ML-r2SCAN+rVV10 predicts that FeNi3(111) [Pm-3m] with a Ta(110) [Im-3m] overlayer has a contact potential of -0.12 eV. ML-r2SCAN+rVV10 gives P-3m1 Sc2C(0001) on P4/nmm HfSiS(001) a contact potential of -0.61 eV.